monoclinic NaSb(CO3)2 in C2/c by ML-r2SCAN shifted to the HSE06 gap + SOC -> coefficient of direct absorption for 589 nm light 0.0 per μm
Sr7Tl6Ag14Sn7Se15S16 in P21 by ML-r2SCAN+rVV10 shifted to the HSE06 gap -> coefficient of direct absorption for 589 nm light 1.5 per μm
cubic Ag3BiZrTe4 in P-43m by ML-r2SCAN+rVV10 shifted to the HSE06 gap -> coefficient of direct absorption for 589 nm light 8.4 per μm
Ca3HfV18Si3O50 in Pc by ML-r2SCAN shifted to the HSE06 gap -> coefficient of direct absorption for 589 nm light 0.1 per μm
monoclinic Ba3Ti4O9 in C2 by ML-r2SCAN+U shifted to the HSE06 gap -> coefficient of direct absorption for 589 nm light 14.5 per μm
monoclinic K2CeGaGe4O12 in C2/c by ML-r2SCAN+U shifted to the HSE06 gap -> coefficient of direct absorption for 589 nm light 0.0 per μm
monoclinic NaNbSe2Cl2 in P2_1/c by ML-r2SCAN shifted to the HSE06 gap -> coefficient of direct absorption for 589 nm light 4.9 per μm
monoclinic Ba3Hf4O9 in C2 by ML-r2SCAN+U shifted to the HSE06 gap -> coefficient of direct absorption for 589 nm light 15.3 per μm
rhombohedral Sr2CaV2O8 in R-3m by ML-r2SCAN shifted to the HSE06 gap -> coefficient of direct absorption for 589 nm light 0.0 per μm
tetragonal Zr2Ru2GaBi in I-42d by ML-r2SCAN shifted to the HSE06 gap + SOC -> coefficient of direct absorption for 589 nm light 36.7 per μm
triclinic Ge16H19ClN2O in P-1 by ML-r2SCAN+rVV10 shifted to the HSE06 gap -> coefficient of direct absorption for 589 nm light 0.1 per μm
triclinic C6H7N3OS in P-1 by ML-r2SCAN+rVV10 shifted to the HSE06 gap -> coefficient of direct absorption for 589 nm light 0.0 per μm
Ra2LaWO6 in R-3m by ML-r2SCAN+U shifted to the HSE06 gap -> coefficient of direct absorption for 589 nm light 1.6 per μm
monoclinic K3LiZr2O6 in C2/m by ML-r2SCAN shifted to the HSE06 gap -> coefficient of direct absorption for 589 nm light 0.0 per μm
RbNaScCl5 in C2/c by ML-r2SCAN+rVV10 shifted to the HSE06 gap -> coefficient of direct absorption for 589 nm light 0.0 per μm
monoclinic Li2(SH)(MgH) in Pm by ML-r2SCAN shifted to the HSE06 gap -> coefficient of direct absorption for 589 nm light 0.0 per μm
C12H9Cl2AgN3S in Cc by ML-r2SCAN+rVV10 shifted to the HSE06 gap -> coefficient of direct absorption for 589 nm light 0.0 per μm
C16H15BrN2P2 in P-1 by ML-r2SCAN+rVV10 shifted to the HSE06 gap -> coefficient of direct absorption for 589 nm light 0.0 per μm
triclinic Rb4Al3O6 in P-1 by ML-r2SCAN+U shifted to the HSE06 gap -> coefficient of direct absorption for 589 nm light 0.2 per μm
monoclinic FrCs(Se2)2 in C2/m by ML-r2SCAN shifted to the HSE06 gap -> coefficient of direct absorption for 589 nm light 4.4 per μm
triclinic C12H18BrN4O3Re in P-1 by ML-r2SCAN+rVV10 shifted to the HSE06 gap -> coefficient of direct absorption for 589 nm light 0.0 per μm
triclinic Ta2V4O9 in P-1 by ML-r2SCAN+U shifted to the HSE06 gap -> coefficient of direct absorption for 589 nm light 5.7 per μm
triclinic La4HfZrO10 in P1 by ML-r2SCAN shifted to the HSE06 gap -> coefficient of direct absorption for 589 nm light 0.0 per μm
trigonal K3Ga2Sb2As in P-3 by ML-r2SCAN shifted to the HSE06 gap -> coefficient of direct absorption for 589 nm light 18.1 per μm